According to ML-DFT-r2SCAN, a-Zn0.43In0.39Ga0.18O1.28 (remark: a learned potential made the glass) has a static dielectric constant of 14.